# A fitted model's guesses for possibly hypothetical materials (not simulated directly)

We ran ML-HSE06 hybrid DFT on Sc7Cl10 [C2/m] and found that its estimated band gap is 0.75 eV. When MgPb3Cl8 [Pmna] is calculated with ML-HSE06 hybrid DFT, the estimated band gap is 4.50 eV.